Surrogate-model predictions for known or invented materials (not first-principles results):

Within ML-HSE06, tetragonal FeCsH₆ in I4mm is found to have an electronic permittivity of 3.09.
trigonal MoSi₃₁ in P-3 was studied in ML-HSE06, where its electronic permittivity equals 12.5.
Within ML-r2SCAN, triclinic TaLu₃O₇ in P-1 is found to have an electronic permittivity by r2SCAN of 4.38.
GaSbAs2Se5 in Cmc21 was studied in ML-r2SCAN, where its electronic permittivity by r2SCAN equals 12.8.